- amorphous Al54Zr46 oxynitride with 48% N: ML-r²SCAN with HSE06's shift (remark: a learned potential made the glass; this method failed a lab check) predicted optical band gap Eg from the Tauc plot 3.50 eV
- non-crystalline Te0.81Hf0.19O2: ML-r²SCAN with HSE06's shift (remark: a learned potential made the glass; this method failed a lab check) predicted optical band gap Eg from the Tauc plot 3.65 eV